Predictions of a model fitted to DFT for materials that may not exist (not first-principles results)

Tb4Sb3Te (Pm-3m) by ML-r2SCAN+rVV10 → formation energy -1.49 eV/atom
LaTi4C2N3 (R-3m) by ML-PBEsol → bulk modulus 236 GPa
amorphous GeSiAsS (atomic ratio Ge:Si:As:S = 10:13:45:32) by an ML model of a learned potential → density 3.30 g/cm³
amorphous Si–Sr–Al–O (14 at.% Si, 13.6 at.% Sr, 12.4 at.% Al and 60.1 at.% O) by ML-r²SCAN (remark: a learned potential made the glass) → formation energy -3.17 eV/atom